# Properties predicted by machine learning for known or invented materials (not first-principles results)

Calculations on the a-SiO<sub>2</sub>/a-HfO<sub>2</sub> heterostructure with a ternary oxide interlayer of 50 cation% Ce and 50 cation% Ta with ML-r2SCAN (remark: a learned potential made the glass; this method failed a lab check; the HfO2 is largely crystalline) yield a ΔV<sub>T</sub> of -0.438 V.

Calculations on the a-SiO<sub>2</sub>/a-HfO<sub>2</sub> heterostructure with a ternary oxide interlayer of 75 cation% Ga and 25 cation% Ge with ML-r2SCAN (remark: a learned potential made the glass; this method failed a lab check; the HfO2 is largely crystalline) yield a ΔV<sub>T</sub> of 0.111 V.

With ML-r2SCAN, we obtain for the a-SiO<sub>2</sub>/a-HfO<sub>2</sub> heterostructure with a ternary oxide interlayer of 75 cation% Tc and 25 cation% P (remark: a learned potential made the glass; this method failed a lab check; the HfO2 is largely crystalline) a ΔV<sub>T</sub> of -0.252 V.

Calculations on the a-SiO<sub>2</sub>/a-HfO<sub>2</sub> heterostructure with a ternary oxide interlayer of 75 cation% Gd and 25 cation% La with ML-r2SCAN (remark: a learned potential made the glass; this method failed a lab check; the HfO2 is largely crystalline) yield a ΔV<sub>T</sub> of -0.506 V.

With ML-r2SCAN, we obtain for the a-SiO<sub>2</sub>/a-HfO<sub>2</sub> heterostructure with a ternary oxide interlayer of 75 cation% Pa and 25 cation% Mo (remark: a learned potential made the glass; this method failed a lab check; the HfO2 is largely crystalline) a ΔV<sub>T</sub> of -0.260 V.

Calculations on the a-SiO<sub>2</sub>/a-HfO<sub>2</sub> heterostructure with a ternary oxide interlayer of 50 cation% Ba and 50 cation% Zr with ML-r2SCAN (remark: a learned potential made the glass; this method failed a lab check; the HfO2 is largely crystalline) yield a ΔV<sub>T</sub> of -0.860 V.

Calculations on the a-SiO<sub>2</sub>/a-HfO<sub>2</sub> heterostructure with a ternary oxide interlayer of 75 cation% Ho and 25 cation% Ba with ML-r2SCAN (remark: a learned potential made the glass; this method failed a lab check; the HfO2 is largely crystalline) yield a ΔV<sub>T</sub> of -0.663 V.

Calculations on the a-SiO<sub>2</sub>/a-HfO<sub>2</sub> heterostructure with a ternary oxide interlayer of 75 cation% Pb and 25 cation% Sc with ML-r2SCAN (remark: a learned potential made the glass; this method failed a lab check; the HfO2 is largely crystalline) yield a ΔV<sub>T</sub> of -0.758 V.

With ML-r2SCAN, we obtain for amorphous SiO2/HfO2 with an oxide layer of 75% Tc and 25% In (remark: a learned potential made the glass; this method failed a lab check; the HfO2 is largely crystalline) a ΔV<sub>T</sub> of -0.183 V.

With ML-r2SCAN, we obtain for the a-SiO<sub>2</sub>/a-HfO<sub>2</sub> heterostructure with a ternary oxide interlayer of 50 cation% Al and 50 cation% Sc (remark: a learned potential made the glass; this method failed a lab check; the HfO2 is largely crystalline) a ΔV<sub>T</sub> of -0.018 V.

Calculations on the a-SiO<sub>2</sub>/a-HfO<sub>2</sub> heterostructure with a ternary oxide interlayer of 75 cation% Dy and 25 cation% Mo with ML-r2SCAN (remark: a learned potential made the glass; this method failed a lab check; the HfO2 is largely crystalline) yield a ΔV<sub>T</sub> of -0.290 V.

With ML-r2SCAN, we obtain for the a-SiO<sub>2</sub>/tellurium oxide/a-HfO<sub>2</sub> heterostructure (remark: a learned potential made the glass; this method failed a lab check; the HfO2 is largely crystalline) a ΔV<sub>T</sub> of -0.913 V.

With ML-r2SCAN, we obtain for an amorphous SiO<sub>2</sub>–HfO<sub>2</sub> dielectric stack whose Nb–Sc–O interlayer contains 10.9×10¹⁴ cations per square centimetre (50% Nb and 50% Sc) (remark: a learned potential made the glass; this method failed a lab check; the HfO2 is largely crystalline) a ΔV<sub>T</sub> of -0.110 V.

With ML-r2SCAN, we obtain for the a-SiO<sub>2</sub>/promethium oxide/a-HfO<sub>2</sub> heterostructure with an interlayer cation sheet density of 10.9×10¹⁴ cm⁻² (remark: a learned potential made the glass; this method failed a lab check; the HfO2 is largely crystalline) a ΔV<sub>T</sub> of -0.546 V.

Calculations on the a-SiO<sub>2</sub>/holmium oxide/a-HfO<sub>2</sub> heterostructure with an interlayer cation sheet density of 10.9×10¹⁴ cm⁻² with ML-r2SCAN (remark: a learned potential made the glass; this method failed a lab check; the HfO2 is largely crystalline) yield a ΔV<sub>T</sub> of -0.340 V.

Calculations on the a-SiO<sub>2</sub>/a-HfO<sub>2</sub> heterostructure with a ternary oxide interlayer of 75 cation% Ho and 25 cation% Ti with ML-r2SCAN (remark: a learned potential made the glass; this method failed a lab check; the HfO2 is largely crystalline) yield a ΔV<sub>T</sub> of -0.246 V.

With ML-r2SCAN, we obtain for amorphous SiO2/HfO2 with an oxide layer of 50% Ce and 50% Ti (remark: a learned potential made the glass; this method failed a lab check; the HfO2 is largely crystalline) a ΔV<sub>T</sub> of -0.388 V.

Calculations on the a-SiO<sub>2</sub>/a-HfO<sub>2</sub> heterostructure with a ternary oxide interlayer of 50 cation% Ba and 50 cation% Ta with ML-r2SCAN (remark: a learned potential made the glass; this method failed a lab check; the HfO2 is largely crystalline) yield a ΔV<sub>T</sub> of -0.784 V.

Calculations on the a-SiO<sub>2</sub>/a-HfO<sub>2</sub> heterostructure with a ternary oxide interlayer of 75 cation% Eu and 25 cation% Sc with ML-r2SCAN (remark: a learned potential made the glass; this method failed a lab check; the HfO2 is largely crystalline) yield a ΔV<sub>T</sub> of -0.346 V.

Calculations on the a-SiO<sub>2</sub>/a-HfO<sub>2</sub> heterostructure with a ternary oxide interlayer of 50 cation% Li and 50 cation% Tm with ML-r2SCAN (remark: a learned potential made the glass; this method failed a lab check; the HfO2 is largely crystalline) yield a ΔV<sub>T</sub> of -0.640 V.

With ML-r2SCAN, we obtain for the a-SiO<sub>2</sub>/a-HfO<sub>2</sub> heterostructure with a ternary oxide interlayer of 50 cation% Rb and 50 cation% In (remark: a learned potential made the glass; this method failed a lab check; the HfO2 is largely crystalline) a ΔV<sub>T</sub> of -1.226 V.

Calculations on the a-SiO<sub>2</sub>/a-HfO<sub>2</sub> heterostructure with a ternary oxide interlayer of 75 cation% Rb and 25 cation% W with ML-r2SCAN (remark: a learned potential made the glass; this method failed a lab check; the HfO2 is largely crystalline) yield a ΔV<sub>T</sub> of -1.631 V.

With ML-r2SCAN, we obtain for the a-SiO<sub>2</sub>/a-HfO<sub>2</sub> heterostructure with a ternary oxide interlayer of 75 cation% Eu and 25 cation% Mg (remark: a learned potential made the glass; this method failed a lab check; the HfO2 is largely crystalline) a ΔV<sub>T</sub> of -0.402 V.

With ML-r2SCAN, we obtain for amorphous SiO2/HfO2 with an oxide layer of 50% Ga and 50% Mo (remark: a learned potential made the glass; this method failed a lab check; the HfO2 is largely crystalline) a ΔV<sub>T</sub> of -0.018 V.

With ML-r2SCAN, we obtain for the a-SiO<sub>2</sub>/a-HfO<sub>2</sub> heterostructure with a ternary oxide interlayer of 50 cation% Ba and 50 cation% Te (remark: a learned potential made the glass; this method failed a lab check; the HfO2 is largely crystalline) a ΔV<sub>T</sub> of -1.040 V.

With ML-r2SCAN, we obtain for the a-SiO<sub>2</sub>/a-HfO<sub>2</sub> heterostructure with a ternary oxide interlayer of 75 cation% Rb and 25 cation% Sr (remark: a learned potential made the glass; this method failed a lab check; the HfO2 is largely crystalline) a ΔV<sub>T</sub> of -2.014 V.

With ML-r2SCAN, we obtain for the a-SiO<sub>2</sub>/a-HfO<sub>2</sub> heterostructure with a ternary oxide interlayer of 75 cation% Nd and 25 cation% Ge (remark: a learned potential made the glass; this method failed a lab check; the HfO2 is largely crystalline) a ΔV<sub>T</sub> of -0.460 V.

Calculations on the a-SiO<sub>2</sub>/a-HfO<sub>2</sub> heterostructure with a ternary oxide interlayer of 50 cation% Ga and 50 cation% Tm with ML-r2SCAN (remark: a learned potential made the glass; this method failed a lab check; the HfO2 is largely crystalline) yield a ΔV<sub>T</sub> of -0.078 V.

With ML-r2SCAN, we obtain for the a-SiO<sub>2</sub>/a-HfO<sub>2</sub> heterostructure with a ternary oxide interlayer of 75 cation% In and 25 cation% B (remark: a learned potential made the glass; this method failed a lab check; the HfO2 is largely crystalline) a ΔV<sub>T</sub> of -0.133 V.

With ML-r2SCAN, we obtain for the a-SiO<sub>2</sub>/a-HfO<sub>2</sub> heterostructure with a ternary oxide interlayer of 75 cation% Zr and 25 cation% Li (remark: a learned potential made the glass; this method failed a lab check; the HfO2 is largely crystalline) a ΔV<sub>T</sub> of -0.362 V.

With ML-r2SCAN, we obtain for the a-SiO<sub>2</sub>/ytterbium oxide/a-HfO<sub>2</sub> heterostructure with an interlayer cation sheet density of 3.6×10¹⁴ cm⁻² (remark: a learned potential made the glass; this method failed a lab check; the HfO2 is largely crystalline) a ΔV<sub>T</sub> of -0.253 V.

Calculations on the a-SiO<sub>2</sub>/a-HfO<sub>2</sub> heterostructure with a ternary oxide interlayer of 50 cation% Dy and 50 cation% Po with ML-r2SCAN (remark: a learned potential made the glass; this method failed a lab check; the HfO2 is largely crystalline) yield a ΔV<sub>T</sub> of -0.721 V.